Zr3AlSn3Cl12 (Imm2), neutral Cl vacancy, Cl-rich limit by ML-r2SCAN+rVV10 -> defect formation energy 3.68 eV
LiTiZn2 (Fm-3m), (110) surface by ML-DFT (PBEsol) -> surface energy per unit area 1.53 J/m^2
PbHf0.5Ge0.5O3/NaNbO3 on AgNbO3(001) by an ML model of a dielectric-dependent hybrid with spin–orbit coupling (remark: this method failed a lab check) -> valence-band offset (first layer minus the second layer) 0.83 eV
ScAlTe3 (Ama2), absolute temperature 300 K by ML-r2SCAN+rVV10 -> lattice thermal conductivity κ_pure of isotopically pure material 3.4 W m⁻¹ K⁻¹
Y3AlPo6 (Cmc2_1) by ML-HSE06 hybrid DFT -> optical permittivity ε_opt 10.1
Ca2SnTe4(101) (Pnnm), from the bulk band edges by ML-r2SCAN+rVV10 -> VBM depth below vacuum 5.22 eV
interface between YGa2 and 6H-SiC(000-1) by ML-r2SCAN with HSE06 band edges (remark: this method failed a lab check) -> electron injection barrier 1.78 eV
Pt2FeO3 (Ibam) by ML-HSE06 hybrid DFT -> heat of formation -0.76 eV per atom
Mg5Ti13O30(11-2) (Cm) by ML-r2SCAN+U -> surface energy per unit area 1.01 J/m^2
CaIrAu (P4/nmm) by ML-r2SCAN meta-GGA -> estimated energy band gap 0.00 eV
NbV2Ga (P4/mmm) by ML-r2SCAN meta-GGA -> modulus of rigidity 82 GPa
β-In0.25Ga1.75O3/β-Al1.5Ga0.5O3 on β-Ga2O3(001) by an ML model of a dielectric-dependent hybrid with spin–orbit coupling (remark: this method failed a lab check) -> valence-band offset (first layer minus the second layer) 0.28 eV
Al0.25Ga0.75N/In0.125Al0.625Ga0.25N on CdO(0001) by ML-HSE06 with spin–orbit coupling (remark: this method failed a lab check) -> conduction-band offset (second layer minus the first layer) 0.20 eV
ScDy(11-20) (R3m) by ML-RPBE -> DFT (RPBE) adsorption energy for H* -0.96 eV
cubic ZnS(100)/LaVS4(010) (Pbcn) by ML-r2SCAN+rVV10 (remark: this method failed a lab check) -> separation work 0.72 J/m^2
Pd(001) coating on X2 oxyorthosilicate-type Y2SiO5(001) by ML-r2SCAN+rVV10 (remark: this method failed a lab check) -> ideal work of separation (W_sep) 1.18 J/m^2
TaN(10-10) (P-6m2) contact to SrTe(100) by ML-r2SCAN+rVV10 with HSE06 band edges (remark: this method failed a lab check) -> electron injection barrier 2.06 eV
non-crystalline Te56Mg22S22 by ML-r2SCAN meta-GGA (remark: a learned potential made the glass) -> static k value 23.4
body-centered tetragonal In, dilute Ga dopant by ML-r2SCAN meta-GGA -> solution energy E_sol (elemental solute reference) 0.41 eV
C20H15ClN2O(02-3) (P-1) by ML-RPBE -> DFT (RPBE) adsorption energy for N* 1.97 eV
Mn6GaSnC2(112) (P4/mmm) by ML-r2SCAN meta-GGA -> surface energy per unit area 1.45 J/m^2
Y2Hf2Cu (Cmmm) by ML-r2SCAN meta-GGA -> estimated energy band gap 0.00 eV
ZnSe(100) on a Ca2Si(001) substrate by ML-r2SCAN+rVV10 with HSE06 band edges -> valence-band offset (film minus the substrate) -1.38 eV
Ca4Pd3Ga(101) (Pmm2) by ML-RPBE -> DFT (RPBE) adsorption energy for O* -1.49 eV